These notes report only estimates from a machine-learned model of what the named methods would give, not calculations or measurements. Some random noise has been added.

We report the surrogate DFT-r2SCAN best-site segregation energy for substitutional Ga on the Ge site where Os meets Ge(111) (remark: an idealized interface) as -0.9 eV.
The segregation energy (energy change on moving the dopant from inside the semiconductor to its most stable interface site) that surrogate DFT-r2SCAN assigns to substitutional Be on the Ge site where CuAl2 meets Ge(110) (remark: an idealized interface) is -0.5 eV.
For P at a site normally held by Si at the junction of Ca and Si(100) (remark: an idealized interface), the surrogate DFT-r2SCAN segregation energy (final minus initial energy as the dopant leaves the semiconductor interior for the best interface site) is -1.82 eV.
For the PdGa/Si(110) interface with the Cl interstitial (remark: an idealized interface), the interfacial segregation energy at the surrogate DFT-r2SCAN level of theory is -3.31 eV.
This section concerns Ag at an interstitial site located at the SiGe(110)/Zr2Si boundary (remark: an idealized interface), whose segregation energy per atom (most stable interface position minus a position inside the semiconductor) in surrogate DFT-r2SCAN is -2.3 eV.
We consider the Nb_i defect in the interfacial region of La/Si(110) (remark: an idealized interface), for which the surrogate DFT-r2SCAN interfacial dopant segregation energy is -1.8 eV.
As for the Zr_i defect at the plane of contact between Mg and Si(100) (remark: an idealized interface), the dopant segregation energy (positive if the dopant prefers the semiconductor interior to every interface site) with surrogate DFT-r2SCAN comes out at -1.3 eV.
